Calculated results with some random noise added

approximate r²SCAN predicts that Ti$_\text{i}$ migration in wurtzite aluminum nitride (space group P6$_{3}$mc) (q = +2, unpaired electrons: 2) (remark: r2SCAN's barrier changed by +0.32 eV from the smaller supercell to the larger, so it may not be converged in the cell's size; The lowest form's or the saddle's largest moves, in the smaller cell and then in HSE06, add up to over 0.8 Å, so HSE06's value is less sure) has a ΔE$_{m}$ for migration in the (0 0 1) plane of 2.03 eV. approximate r²SCAN gives P migration by the interstitial mechanism in ZnTe (space group F-43m) (zinc-blende, charge +1) a migration barrier for 3D diffusion of 0.59 eV. approximate r²SCAN predicts that Ta$_\text{i}$ migration in bulk 2H-molybdenum(IV) sulfide (space group P6$_{3}$/mmc) (q = 0, unpaired electrons: 5) (remark: In r2SCAN a form with the displaced host atom further from the guest, or the host further rearranged, lies up to 0.6 eV below the lowest compact form; If the spin changes on the way, to 1 unpaired electrons, the barrier in r2SCAN could be as low as 1.76 eV; If the spin changes on the way, to 3 unpaired electrons, the barrier in r2SCAN could be as low as 1.78 eV) has a ΔE$_{m}$ for migration in the (0 0 1) plane of 2.44 eV. approximate HSE gives Al$_\text{i}$ migration in rock-salt magnesia (space group Fm-3m) (q = +3) a migration barrier for 3D diffusion of 0.82 eV. approximate HSE gives P migration by the interstitial mechanism in SiC (space group F-43m) (3C, charge +1, unpaired electrons: 2) (remark: If the spin changes on the way, to 0 unpaired electrons, the barrier in HSE06 could be as low as 2.20 eV) a migration barrier for 3D diffusion of 2.39 eV. approximate r²SCAN predicts that Hf$_\text{i}$ migration in zinc-blende boron nitride (space group F-43m) (q = +2) has a migration barrier for 3D diffusion of 4.25 eV. approximate HSE predicts that Sn$_\text{i}$ migration in diamond-cubic carbon (space group Fd-3m) (q = +2) (remark: r2SCAN's barrier changed by -0.55 eV from the smaller supercell to the larger, so it may not be converged in the cell's size; In r2SCAN a form with the displaced host atom further from the guest, or the host further rearranged, lies up to 0.5 eV below the lowest compact form) has a migration barrier for 3D diffusion of 4.36 eV. approximate HSE gives vacancy-mediated Ti diffusion on the Zn sublattice in wurtzite zinc(II) oxide (space group P6$_{3}$mc) (q = 0) a ΔE$_{m}$ for migration in the (0 0 1) plane of 1.49 eV. approximate r²SCAN predicts that Mg$_\text{i}$ migration in rutile titania (space group P4$_{2}$/mnm) (q = +2) has a ΔE$_{m}$ ([0 0 1] direction) of 1.05 eV. approximate r²SCAN gives S$_\text{i}$ migration in rhombohedral yttrium oxyfluoride (space group R-3m) (q = -2) (remark: In r2SCAN a form with the displaced host atom further from the guest, or the host further rearranged, lies up to 0.2 eV below the lowest compact form) a ΔE$_{m}$ for migration in the (0 0 1) plane of 1.24 eV. approximate r²SCAN predicts that Mo$_\text{i}$ migration in β-gallia (space group C2/m) (q = +2, unpaired electrons: 2) (remark: In r2SCAN a form with the displaced host atom further from the guest, or the host further rearranged, lies up to 0.3 eV below the lowest compact form) has a ΔE$_{m}$ ([0 1 0] direction) of 1.45 eV. approximate r²SCAN predicts that Hf$_\text{i}$ migration in ordered crystalline IGZO (space group P2/m) (q = +4) (remark: In r2SCAN a form with the displaced host atom further from the guest, or the host further rearranged, lies up to 0.9 eV below the lowest compact form) has a ΔE$_{m}$ ([0 1 0] direction) of 1.31 eV. approximate r²SCAN predicts that Ca$_\text{i}$ migration in θ-aluminium oxide (space group C2/m) (q = +2) has a ΔE$_{m}$ ([0 1 0] direction) of 0.61 eV. approximate r²SCAN gives Mn$_\text{i}$ migration in zinc-blende gallium(III) arsenide (space group F-43m) (q = +2, unpaired electrons: 5) a migration barrier for 3D diffusion of 0 eV. approximate HSE gives N$_\text{i}$ migration in zircon-type hafnium orthosilicate (space group I4$_{1}$/amd) (q = -3) a ΔE$_{m}$ ([0 1 0] direction) of 1.32 eV. approximate r²SCAN gives vacancy-mediated F diffusion on the O sublattice in α-quartz germanium oxide (space group P3$_{1}$21) (q = +1) a migration barrier for 3D diffusion of 3.2 eV. approximate HSE predicts that La$_\text{i}$ migration in rhombohedral lithium tantalate (space group R3c) (q = +3) has a ΔE$_{m}$ for migration in the (0 0 1) plane of 5.23 eV. approximate r²SCAN gives vacancy-mediated Cu diffusion on the Ta sublattice in bcc tantalum metal (space group Im-3m) a migration barrier for 3D diffusion of 0.68 eV. approximate r²SCAN predicts that C$_\text{i}$ migration in zinc-blende ZnSe (space group F-43m) (q = +2) has a migration barrier for 3D diffusion of 0.52 eV. approximate r²SCAN gives Cl migration by the vacancy mechanism in BeO (space group P63mc) (wurtzite, on O's site, paired with a vacancy of O, charge +1) (remark: At the highest saddle the closed shell isn't the lowest electronic state) a ΔE$_{m}$ for migration in the (0 0 1) plane of 5.58 eV. approximate r²SCAN gives F migration by the interstitial mechanism in ZrSiO4 (space group I41/amd) (zircon-type, charge +1) (remark: At the highest saddle the closed shell isn't the lowest electronic state) a ΔE$_{m}$ ([0 1 0] direction) of 1.57 eV. approximate r²SCAN gives Be$_\text{i}$ migration in orthorhombic disilicon dinitride oxide (space group Cmc2$_{1}$) (q = +2) a ΔE$_{m}$ ([0 0 1] direction) of 0.81 eV. approximate r²SCAN gives C$_\text{i}$ migration in fcc platinum (space group Fm-3m) a migration barrier for 3D diffusion of 1.43 eV. approximate r²SCAN gives Br$_\text{i}$ migration in fluorite-type calcium fluoride (space group Fm-3m) (q = -1) a ΔE$_{m}$ for migration in the (1 1 1) plane of 0.69 eV. approximate r²SCAN gives vacancy-mediated Si diffusion on the Zr sublattice in rock-salt zirconium mononitride (space group Fm-3m) (remark: The lowest form has the vacancy as far from the guest as the definition allows, so they may repel, and be kept together only by the definition) a migration barrier for 3D diffusion of 3.13 eV. approximate HSE predicts that Ni$_\text{i}$ migration in zinc-blende indium(III) phosphide (space group F-43m) (q = 0) has a migration barrier for 3D diffusion of 1.07 eV. approximate r²SCAN predicts that Ar$_\text{i}$ migration in zinc-blende ZnS (space group F-43m) (q = 0) (remark: The lowest form's or the saddle's largest moves, in the smaller cell and then in HSE06, add up to over 0.8 Å, so HSE06's value is less sure) has a migration barrier for 3D diffusion of 0.16 eV. approximate r²SCAN gives Ta$_\text{i}$ migration in zinc-blende boron arsenide (space group F-43m) (q = 0, unpaired electrons: 1) a migration barrier for 3D diffusion of 3.22 eV. approximate r²SCAN gives vacancy-mediated Mg diffusion on the Zr sublattice in monoclinic zirconium oxide (space group P2$_{1}$/c) (q = -6) (remark: The guest and the vacancy have formal charges of one sign, so they may repel, and be kept together only by the definition) a ΔE$_{m}$ ([0 0 1] direction) of 1.64 eV. approximate r²SCAN gives vacancy-mediated Zr diffusion on the Ni sublattice in fluorite-type nickel disilicide (space group Fm-3m) (remark: In r2SCAN the search met a form with two or more host atoms on other elements' sites, 2.4 eV under the path's top; The r2SCAN search in 96 sites also met a path whose top is at only about 3.2 eV) an E$_{m}$ (along [0 1 1] and possibly other directions) of 2.75 eV.